At the ML-r2SCAN+rVV10 level, the Au (111)/SrMoO4 (112) interface (remark: this method failed a lab check) shows an interfacial work of separation of 0.5 J m-2.
According to ML-HSE06, C replacing N in Mg4P6N12Se [I-43m] (remark: further charges may be stable) has an acceptor level (0/-1) above Ev of 2.5 eV.
According to ML-r2SCAN+rVV10, Na3Nb2VTe6 [P63/mcm] has a conduction-band effective mass of 1.2 m0.
According to ML-HSE06+SOC, the In0.125Al0.625Ga0.25As–Al0.875Ga0.125As heterointerface grown on GaP(001) (remark: this method failed a lab check) has a VBO (In0.125Al0.625Ga0.25As relative to Al0.875Ga0.125As) of 0.2 eV.
According to ML-HSE06, Sb on Te's site in Ca3TeO6 [P21/c] (remark: further charges may be stable) has an acceptor level (0/-1) above Ev of 0.9 eV.
At the ML-HSE06 level, non-crystalline SiScOxNy (Si:Sc = 95:5, O:N = 73:27) (remark: a learned potential made the glass) shows an estimated bandgap with tail states of 4.5 eV.
According to ML-r2SCAN+rVV10 with HSE06 band edges, the CdZnTe2 (100) [zincblende (110)]/VS4 (11-1) interface has a VBO (CdZnTe2 relative to VS4) of 0.4 eV.
According to ML-r2SCAN, SrAl2Si2O8 [R3m] has an electronic part of the relative permittivity at the r²SCAN level of 2.4.
At the ML-HSE06 level, Na3CuNb2Sb2O12 [R-3] shows an estimated band-gap energy of 2.0 eV.
At the ML-r2SCAN+rVV10 level, the cubic NbN (100)/TiO2 (101) [P42/mnm] interface (remark: this method failed a lab check) shows an interfacial work of separation of 1.9 J m-2.
At the ML-r2SCAN+U and PBEsol+U level, La4Ti5Ge4O22 [P21/c] shows a high-frequency dielectric constant ε∞ of 5.3.
At the ML-HSE06 level, AlSiAgTe2Se [Ibam] shows an estimated band-gap energy of 1.2 eV.